compound  theory  remark  result
In0.75Ga0.25As/GaAs0.6875Sb0.3125 on In0.275Al0.725As(001)  ML-HSE06 with spin–orbit coupling  this method failed a lab check  conduction-band offset (GaAs₀.₆₈₇₅Sb₀.₃₁₂₅ minus In₀.₇₅Ga₀.₂₅As) 0.5 eV
ZnSeTe (18.75% Te)/InAsP (81.25% P) interface grown on GaSb(110)  ML-HSE06 with spin–orbit coupling  this method failed a lab check  conduction-band offset (InAs₀.₁₈₇₅P₀.₈₁₂₅ minus ZnSe₀.₈₁₂₅Te₀.₁₈₇₅) -0.3 eV
GeSn (12.5% Sn)/InGaP (62.5% In) interface grown on GaAs(001)  ML-HSE06 with spin–orbit coupling  this method failed a lab check  conduction-band offset (In₀.₆₂₅Ga₀.₃₇₅P minus Ge₀.₈₇₅Sn₀.₁₂₅) 0.2 eV
In0.125Al0.75Ga0.125N/In0.0625Al0.8125Ga0.125N on AlN(0001)  ML-HSE06 with spin–orbit coupling  this method failed a lab check  conduction-band offset (In₀.₀₆₂₅Al₀.₈₁₂₅Ga₀.₁₂₅N minus In₀.₁₂₅Al₀.₇₅Ga₀.₁₂₅N) 0.4 eV
InGaAs (12.5% In)/AlGaAs (18.75% Al) interface grown on GaAs(110)  ML-HSE06 with spin–orbit coupling  this method failed a lab check  conduction-band offset (Al₀.₁₈₇₅Ga₀.₈₁₂₅As minus In₀.₁₂₅Ga₀.₈₇₅As) 0.2 eV
In0.5Ga0.5P/Al0.1875Ga0.8125As on GaAs(001)  ML-HSE06 with spin–orbit coupling  this method failed a lab check  conduction-band offset (Al₀.₁₈₇₅Ga₀.₈₁₂₅As minus In₀.₅Ga₀.₅P) 0.0 eV
In₀.₃₁₂₅Ga₀.₆₈₇₅As₀.₁₈₇₅Sb₀.₈₁₂₅/InAlAs (75% In) interface grown on GaAs₀.₂₅Sb₀.₇₅(001)  ML-HSE06 with spin–orbit coupling  this method failed a lab check  conduction-band offset (In₀.₇₅Al₀.₂₅As minus In₀.₃₁₂₅Ga₀.₆₈₇₅As₀.₁₈₇₅Sb₀.₈₁₂₅) -0.3 eV
In₀.₃₁₂₅Ga₀.₆₈₇₅As₀.₉₃₇₅P₀.₀₆₂₅/In₀.₃₁₂₅Al₀.₅₆₂₅Ga₀.₁₂₅As₀.₄₃₇₅Sb₀.₅₆₂₅ interface grown on GaAs(110)  ML-HSE06 with spin–orbit coupling  this method failed a lab check  conduction-band offset (In₀.₃₁₂₅Al₀.₅₆₂₅Ga₀.₁₂₅As₀.₄₃₇₅Sb₀.₅₆₂₅ minus In₀.₃₁₂₅Ga₀.₆₈₇₅As₀.₉₃₇₅P₀.₀₆₂₅) 0.2 eV
Al0.6875Ga0.3125As/GaAs on InAs(001)  ML-HSE06 with spin–orbit coupling  this method failed a lab check  conduction-band offset (GaAs minus Al₀.₆₈₇₅Ga₀.₃₁₂₅As) -0.5 eV
Si0.09375In0.90625/AlAs on Ge(110)  ML-HSE06 with spin–orbit coupling  this method failed a lab check  conduction-band offset (AlAs minus Si₀.₀₉₃₇₅In₀.₉₀₆₂₅) 0.6 eV
SiGe (90.625% Ge)/In₀.₁₂₅Ga₀.₈₇₅As₀.₆₂₅P₀.₃₇₅ interface grown on Ge(001)  ML-HSE06 with spin–orbit coupling  this method failed a lab check  conduction-band offset (In₀.₁₂₅Ga₀.₈₇₅As₀.₆₂₅P₀.₃₇₅ minus Si₀.₀₉₃₇₅Ge₀.₉₀₆₂₅) 0.0 eV
AlAs0.3125P0.6875/In0.5625Al0.4375P on GaP0.8125Sb0.1875(001)  ML-HSE06 with spin–orbit coupling  this method failed a lab check  conduction-band offset (In₀.₅₆₂₅Al₀.₄₃₇₅P minus AlAs₀.₃₁₂₅P₀.₆₈₇₅) 0.3 eV
In₀.₅Al₀.₀₆₂₅Ga₀.₄₃₇₅As/Zn₀.₅Mg₀.₅Se₀.₄₃₇₅Te₀.₅₆₂₅ interface grown on In₀.₂₅Al₀.₇₅As(001)  ML-HSE06 with spin–orbit coupling  this method failed a lab check  conduction-band offset (Zn₀.₅Mg₀.₅Se₀.₄₃₇₅Te₀.₅₆₂₅ minus In₀.₅Al₀.₀₆₂₅Ga₀.₄₃₇₅As) 0.9 eV
Al0.875Ga0.125As0.5625P0.4375/Si0.4375Ge0.4375Sn0.125 on Ge(110)  ML-HSE06 with spin–orbit coupling  this method failed a lab check  conduction-band offset (Si₀.₄₃₇₅Ge₀.₄₃₇₅Sn₀.₁₂₅ minus Al₀.₈₇₅Ga₀.₁₂₅As₀.₅₆₂₅P₀.₄₃₇₅) -0.1 eV
InP/InAsP (81.25% P) interface grown on In₀.₂₅Al₀.₇₅As(001)  ML-HSE06 with spin–orbit coupling  this method failed a lab check  conduction-band offset (InAs₀.₁₈₇₅P₀.₈₁₂₅ minus InP) -0.1 eV
InP/AlAsSb (87.5% Sb) interface grown on InP(001)  ML-HSE06 with spin–orbit coupling  this method failed a lab check  conduction-band offset (AlAs₀.₁₂₅Sb₀.₈₇₅ minus InP) 0.6 eV
InGaP (25% In)/InAs interface grown on GaP(001)  ML-HSE06 with spin–orbit coupling  this method failed a lab check  conduction-band offset (InAs minus In₀.₂₅Ga₀.₇₅P) -0.9 eV
GaP/InAlP (68.75% In) interface grown on GaAs(110)  ML-HSE06 with spin–orbit coupling  this method failed a lab check  conduction-band offset (In₀.₆₈₇₅Al₀.₃₁₂₅P minus GaP) 0.1 eV
AlAsP (18.75% P)/In₀.₅Al₀.₃₁₂₅Ga₀.₁₈₇₅P interface grown on GaAs₀.₈₁₂₅P₀.₁₈₇₅(001)  ML-HSE06 with spin–orbit coupling  this method failed a lab check  conduction-band offset (In₀.₅Al₀.₃₁₂₅Ga₀.₁₈₇₅P minus AlAs₀.₈₁₂₅P₀.₁₈₇₅) 0.2 eV
InGaAs (12.5% In)/Al₀.₀₆₂₅Ga₀.₉₃₇₅As₀.₉₃₇₅P₀.₀₆₂₅ interface grown on GaAs(110)  ML-HSE06 with spin–orbit coupling  this method failed a lab check  conduction-band offset (Al₀.₀₆₂₅Ga₀.₉₃₇₅As₀.₉₃₇₅P₀.₀₆₂₅ minus In₀.₁₂₅Ga₀.₈₇₅As) 0.2 eV
AlAs0.4375Sb0.5625/Si0.0625Ge0.9375 on In0.4375Ga0.5625As(001)  ML-HSE06 with spin–orbit coupling  this method failed a lab check  conduction-band offset (Si₀.₀₆₂₅Ge₀.₉₃₇₅ minus AlAs₀.₄₃₇₅Sb₀.₅₆₂₅) -0.5 eV
Al0.9375Ga0.0625Sb/In0.5Al0.125Ga0.375As on GaSb(001)  ML-HSE06 with spin–orbit coupling  this method failed a lab check  conduction-band offset (In₀.₅Al₀.₁₂₅Ga₀.₃₇₅As minus Al₀.₉₃₇₅Ga₀.₀₆₂₅Sb) -1.2 eV
GaP/AlAs interface grown on MgS(110)  ML-HSE06 with spin–orbit coupling  this method failed a lab check  conduction-band offset (AlAs minus GaP) -0.1 eV
Al0.1875Ga0.8125As0.0625Sb0.9375/AlAs on Zn0.125Cd0.875Se(001)  ML-HSE06 with spin–orbit coupling  this method failed a lab check  conduction-band offset (AlAs minus Al₀.₁₈₇₅Ga₀.₈₁₂₅As₀.₀₆₂₅Sb₀.₉₃₇₅) -0.3 eV
ZnSSe (87.5% Se)/Al₀.₂₅Ga₀.₇₅As₀.₅₆₂₅Sb₀.₄₃₇₅ interface grown on GaAs(110)  ML-HSE06 with spin–orbit coupling  this method failed a lab check  conduction-band offset (Al₀.₂₅Ga₀.₇₅As₀.₅₆₂₅Sb₀.₄₃₇₅ minus ZnS₀.₁₂₅Se₀.₈₇₅) 0.1 eV
CdSe/InAs on GaSb(001)  ML-HSE06 with spin–orbit coupling  this method failed a lab check  conduction-band offset (InAs minus CdSe) -0.3 eV
Si0.375Ge0.625/Ge on In0.0625Al0.9375P(001)  ML-HSE06 with spin–orbit coupling  this method failed a lab check  conduction-band offset (Ge minus Si₀.₃₇₅Ge₀.₆₂₅) 0.1 eV
InGaAs (31.25% In)/CdSeTe (31.25% Te) interface grown on GaAs(001)  ML-HSE06 with spin–orbit coupling  this method failed a lab check  conduction-band offset (CdSe₀.₆₈₇₅Te₀.₃₁₂₅ minus In₀.₃₁₂₅Ga₀.₆₈₇₅As) -0.1 eV
InGaAs (56.25% In)/In₀.₈₁₂₅Ga₀.₁₈₇₅As₀.₆₈₇₅P₀.₃₁₂₅ interface grown on Al₀.₈₇₅Ga₀.₁₂₅P(001)  ML-HSE06 with spin–orbit coupling  this method failed a lab check  conduction-band offset (In₀.₈₁₂₅Ga₀.₁₈₇₅As₀.₆₈₇₅P₀.₃₁₂₅ minus In₀.₅₆₂₅Ga₀.₄₃₇₅As) -0.1 eV
ZnCdSe (31.25% Zn)/ZnSeTe (50% Te) interface grown on InP(001)  ML-HSE06 with spin–orbit coupling  this method failed a lab check  conduction-band offset (ZnSe₀.₅Te₀.₅ minus Zn₀.₃₁₂₅Cd₀.₆₈₇₅Se) 0.9 eV
GaAs0.875P0.125/In0.125Al0.5625Ga0.3125As0.5P0.5 on GaAs(001)  ML-HSE06 with spin–orbit coupling  this method failed a lab check  conduction-band offset (In₀.₁₂₅Al₀.₅₆₂₅Ga₀.₃₁₂₅As₀.₅P₀.₅ minus GaAs₀.₈₇₅P₀.₁₂₅) 0.1 eV
InGaAs (18.75% In)/GaAsP (50% P) interface grown on In₀.₂₃₂Ga₀.₇₆₈As(001)  ML-HSE06 with spin–orbit coupling  this method failed a lab check  conduction-band offset (GaAs₀.₅P₀.₅ minus In₀.₁₈₇₅Ga₀.₈₁₂₅As) 0.4 eV